About these data: all values are estimated by a machine-learned model of the named method and are neither calculated nor measured. Some random noise has been added.

The predicted interface segregation energy for a single oxygen interstitial in the interfacial region of Er3Si5/Si(110) (remark: an idealized interface), using estimated r2SCAN, is -0.8 eV.
Our estimated HSE06 estimate of the interstitial trapping energy (energy before capture minus energy after, neutral charge states throughout) for interstitial hydrogen attached to a monovacancy with one Zn substituted in its first shell in diamond cubic Si (Fd-3m) is 2.5 eV.
For a single hafnium interstitial at the boundary between Si(111) and a film of ErBi (remark: an idealized interface), we find the estimated r2SCAN segregation energy (final minus initial energy as the dopant leaves the semiconductor interior for the best interface site) to be -2.27 eV.
The estimated HSE06 prediction for the binding energy of the complex (positive if bound) for neutral pair from neutral constituents of the Br_Ge-F_i associate in zinc blende Si0.5Ge0.5 (alloy in an ordered configuration) is 2.4 eV.
Evaluating the relaxed work of separation (impurity left on the energetically preferred surface) for the interface between Pt(111) and PtCoO2(01-12) (delafossite type) containing 13.5 atoms of aluminum per square nanometre (remark: this method has passed no lab check, and failed one on pairs that react) with estimated r2SCAN+rVV10 gives about 3.7 J/m^2.
If estimated HSE06 is used for a single sulfur interstitial added to the vacancy-dopant cluster Zn3V in diamond cubic Si (Fd-3m) (remark: all defects neutral), the resulting binding energy of the added interstitial is 5.5 eV.
Estimated r2SCAN solute segregation energy (energy with the dopant at its preferred interface site less that with it in the semiconductor) for an interstitial titanium atom placed at the Hf2Si (CuAl2 type)-on-SiGe(001) interface (remark: an idealized interface): -2.5 eV.
The dopant segregation energy (positive if the dopant prefers the semiconductor interior to every interface site) obtained with estimated r2SCAN for substitutional sulfur at the buried interface of Rh2Ge (Co2Si type)-covered Si(001) (remark: an idealized interface) is about -2.5 eV.
In the case of sulfur on the Si sublattice at an interface site in the a-Ti0.8Si0.2O2/SiGe(001) stack (remark: an idealized interface; a learned potential made the glass), the dopant segregation energy (positive if the dopant prefers the semiconductor interior to every interface site) from estimated r2SCAN is about -1.0 eV.
The estimated r2SCAN prediction for the separation energy per unit area (after relaxation, impurity kept on the side that minimizes the energy) of W(110) bonded to HfO2(-111) (baddeleyite structure) with 6.9 atoms/nm² of phosphorus in between (remark: not checked against measurements) is 0.50 J/m^2.
For F on Ge's site next to Sr on Ge's site in diamond-cubic Ge (Fd-3m), the E<sub>b</sub> (isolated defects minus complex) for neutral pair from neutral constituents expected from estimated HSE06 is 3.47 eV.
With exchange and correlation described by estimated HSE06, the association energy (> 0 is attractive) for neutral defects for the Zr-Zr pair (ZrSi–ZrSi) in zinc-blende SiGe (chemically ordered alloy) is about 0.4 eV.
The table lists the estimated HSE06 binding energy (positive if bound) for neutral defects for Cr on Si's site next to Pt on Si's site in zinc-blende SiGe (F-43m, an ordered alloy) as 0.6 eV.
Going by estimated HSE06, the pairing energy (neutral pair from neutral constituents, positive means attraction) for vanadium in an interstitial position complexed with B in an interstitial position in α-germanium should be about 2.2 eV.
